| compound | symmetry | functional | result |
|---|---|---|---|
| Y₃ScAl₂O₉ | P-3m1 | ML-DFT (r2SCAN) | m* of holes parallel to the (001) plane 1.72 m_0 |
| CsTm(SeO₃)Cl₂ | P2₁/c | ML-DFT (r2SCAN) | energy distance from the lowest conduction band to the next 0.00 eV |
| LaMg₃Cu₈ | P3m1 | ML-DFT (r2SCAN) | avg. Im ε_inter for λ from 800 to 2500 nm 60.0 |
| Ba₅Sb₂O₂ | Ima2 | ML-r²SCAN+SOC | r2SCAN band gap with spin-orbit coupling 1.37 eV |